Machine-learning estimates, not calculations

[ML-r2SCAN+rVV10] Pm-3m NiAl(110) on Fm-3m LiBr(100) (remark: this method failed a lab check: work of separation): work of interfacial separation = 0.28 J/m2
[ML-r2SCAN+rVV10] C15 YRh₂(111) grown on cubic ScSe(100): work of interfacial separation = 1.91 J/m2
[ML-r2SCAN+rVV10] P63/mmc CrSb(0001) on Fm-3m SrF2(111) (remark: this method failed a lab check: work of separation): work of interfacial separation = 1.14 J/m2
[ML-r2SCAN+rVV10] P63/mmc Nb2AlC(0001) on P-421c Pd4Se(100): work of interfacial separation = 5.03 J/m2
[ML-r2SCAN+rVV10] cubic YIr₂(100) grown on cubic YZn(100): work of interfacial separation = 3.84 J/m2
[ML-r2SCAN+rVV10] Fm-3m PtSn2(111) on Pm-3m TiIr3(100): work of interfacial separation = 2.91 J/m2
[ML-r2SCAN+rVV10] orthorhombic Cr₃C₂(100) grown on CsCl-type NdCd(110): work of interfacial separation = 3.29 J/m2
[ML-r2SCAN+rVV10] rhombohedral Zr₃O(0001) grown on cubic ZrIr₃(100): work of interfacial separation = 6.44 J/m2
[ML-r2SCAN+rVV10] tetragonal FeNi(100) grown on cubic Rb₂PtCl₆(111) (remark: this method failed a lab check: work of separation): work of interfacial separation = 1.33 J/m2
[ML-r2SCAN+rVV10] cubic NiAl(110) grown on monoclinic Ti₈Se₃(201̄): work of interfacial separation = 3.42 J/m2
[ML-r2SCAN+rVV10] I4/mmm Rb2CaH4(001) on P-4m2 InGaP2(001) [zincblende (100)]: work of interfacial separation = 0.61 J/m2
[ML-r2SCAN+rVV10] cubic TaIr₃(111) grown on orthorhombic PbO(100) (remark: this method failed a lab check: work of separation): work of interfacial separation = 1.15 J/m2
[ML-r2SCAN+rVV10] L21 Co₂FeAl(110) grown on C15 YPt₂(110): work of interfacial separation = 3.39 J/m2
[ML-r2SCAN+rVV10] Ti(0001) in contact with CrB-type NbB(010) (remark: this method has passed no lab check, and failed one on pairs that react): work of separation (WoS) = 4.64 J/m2
[ML-r2SCAN+rVV10] cubic GaN(110) grown on orthorhombic BaSiN₂(010): work of interfacial separation = 0.82 J/m2
[ML-r2SCAN+rVV10] rhombohedral Bi(0001) grown on cubic YPd₃(111): work of interfacial separation = 1.4 J/m2
[ML-r2SCAN+rVV10] WC-type MoP(101̄1) grown on hexagonal HfB₂(0001): work of interfacial separation = 5.03 J/m2
[ML-r2SCAN+rVV10] ε-Cu₁₅Si₄(110) grown on tetragonal CoPt(001): work of interfacial separation = 4.15 J/m2
[ML-r2SCAN+rVV10] I4/mmm Pt2Si(112) on P3121 GaPO4(10-12) (remark: this method failed a lab check: work of separation): work of interfacial separation = 1.26 J/m2
[ML-r2SCAN+rVV10] tetragonal TaP(103) grown on tetragonal Ti₂N(111): work of interfacial separation = 3.65 J/m2
[ML-r2SCAN+rVV10] hexagonal GaN(101̄0) grown on trigonal BaMg₂P₂(101̄1): work of interfacial separation = 1.06 J/m2
[ML-r2SCAN+rVV10] AgMg(110) in contact with ilmenite-type ZnTiO₃(101̄4) (remark: this method failed a lab check: a work of adhesion's change between two substrates): work of separation (WoS) = 1.11 J/m2
[ML-r2SCAN+rVV10] P6/mmm LaCu2(0001) on P63/mcm Zr5Al3C(0001): work of interfacial separation = 3.12 J/m2
[ML-r2SCAN+rVV10] Cmcm HfGe2(010) on P-3m1 Ag2F(10-10): work of interfacial separation = 2.43 J/m2